ML-HSE06 predicts that the As_Te defect in tetragonal AgAl3As2Te2 [#115] (remark: further charges may be stable) has a (-/0) level's depth below the conduction band minimum of 0.9 eV.
ML-DD-RSH-CAM predicts that the Se_W defect in rhombohedral WSe2 [#160] (remark: further charges may be stable) has a (-/0) level's depth below the conduction band minimum of 0.8 eV.
ML-r2SCAN+rVV10 with HSE06 band edges gives Br on Se's site in Ta2Tl6Ag6Se9S2 [P2/m] (remark: further charges may be stable) a (-/0) level's depth below the conduction band minimum of 0.1 eV.
ML-DD-RSH-CAM predicts that the O_i defect in orthorhombic SrSO4 [#63] (remark: further charges may be stable) has a (-/0) level's depth below the conduction band minimum of 4.9 eV.